Surrogate-model predictions

[ML-predicted HSE06] polar orthorhombic HfO2, La_Hf-Lu_Hf complex: complex binding energy, La_Hf(-1) + Lu_Hf(-1) → La_Hf–Lu_Hf(-2) = -0.13 eV
[ML-predicted HSE06] 4H-SiC (space group P63mc), Sc substituting for Si beside substitutional Cl on the C sublattice: fixed-charge binding energy for Cl_C(+3) + Sc_Si(-1) → Cl_C–Sc_Si(+2) = 2.28 eV